These calculated values have been blurred a little, so none is exact.

The approximate r2SCAN data give the vacancy formation energy for V_Ta-mediated Nb_Ta diffusion in Ta (Im-3m, bcc) as 3.12 eV.
The predicted conduction offset (film less substrate) for Fm-3m Be2C(111) on R-3m RbLaSe2(0001), using approximate r2SCAN+rVV10 with HSE06 band edges, is -1.56 eV.
System: a complex of Ga on the Al site and Mg on the Al site (Ga_Al–Mg_Al) in alpha-Al2O3 (R-3c); functional: approximate r2SCAN; transition level above valence band (0/-1): -0.1 eV.
In the approximate r2SCAN description of Co_i migration in YF3 (Pnma, orthorhombic, +3 charge state) (remark: At the highest saddle the closed shell isn't the lowest electronic state; If the spin changes on the way, to 4 unpaired electrons, the barrier in r2SCAN could be as low as 2.11 eV; If the spin changes on the way, to 4 unpaired electrons, the barrier in HSE06 could be as low as 1.87 eV; If the spin changes on the way, to 2 unpaired electrons, the barrier in r2SCAN in the smaller cell could be as low as 2.62 eV), the upper bound on the migration barrier (in all three dimensions) is about 3.40 eV.
In the case of crystalline W3AlN4 on amorphous Al2O3 with 7 O/nm² between them (remark: a learned potential made the glass), the unrelaxed work of separation from approximate r2SCAN is about 2.6 J/m².
Our approximate r2SCAN estimate of the transition level above valence band (+2/-1) for a complex of Sn on the Ga site and a Zn vacancy (Sn_Ga–V_Zn) in InGaZnO4 (P2/m, alloy with ordered site occupancy) (remark: the host may rearrange around Sn_Ga–v_Zn(+2); a lower state of Sn_Ga–v_Zn(+2) may be missing) is about 0.02 eV.
If approximate HSE06 is used for B on Si's site next to a vacancy of O in HfSiO4 (I41/amd), the resulting transition level above valence band (+1/0) is about 5.16 eV.
For monolayer HfSSe stacked on monolayer MoxW1−xSe2 (x = 0.5), the electron barrier from the lower sheet into the upper expected from approximate r2SCAN+rVV10 with HSE06 band edges is about -1.03 eV.
The table lists the approximate HSE06 transition level above valence band (+1/0) for a complex of Sn on the Ga site and a N vacancy (Sn_Ga–V_N) in wurtzite GaN (P63mc) as about 2.4 eV.
Our approximate r2SCAN estimate of the lowest energy found relative to the nearest pair (charge -3, 3.54 Å apart) for C on O's site next to N on O's site in HfZrO4 (Pc, an ordered alloy) (remark: a level of C_O–N_O may be missing) is about 0.07 eV.
